Estimates, from a fitted model

For each compound: ML-estimated highest phonon frequency [cm⁻¹]; ML-estimated melting point [kelvins]
Ba3MgTa2Se9: 296 1501
Ca2RbIO6: 729 1631
CaH4Br2O2: 2690 608
NaInH2CO5: 2906 1034
KSi2As2: 502 1150
Ga6Co2Ni5O16: 701 1910
Fe2.03Ti0.97O4: 695 1719
InS2: 417 1121
K3Na2AgTeO6: 627 1015
Ta4N3: 616 2661
LaCr3(BO3)4: 1315 1843
Al2NiTe4 (P-3m1): 367 1145
As2Ni2Sc: 321 1551
MgCoN2O7: 1462 774
ZnSbSe: 230 1098
Al2Ga4O9: 791 1981